Values estimated by a neural network for known or invented materials (not simulated directly)

Crystal  Symmetry  System  Theory  Result
RbMgAlP2  P2/m  temperature: 300  ML-r²SCAN  lattice contribution to the thermal conductivity at room temperature (directional average, single isotope per element, r2SCAN + BTE) 4.9 W m-1 K-1
Sr2MnB6  Pbam  -  ML-r²SCAN  ħω_p 1.63 eV
GdPaTe4  Imm2  -  ML-r²SCAN+rVV10  estimated VBM–CBM gap 0.00 eV
BaSrSiAu3  P2/m  -  ML-r²SCAN  ħω_p 3.37 eV